| Crystal | Method | Remark | Zero-frequency dielectric constant |
|---|---|---|---|
| amorphous Zr67Ta29Nb4 oxide | ML-r2SCAN | a learned potential made the glass | 22.6 |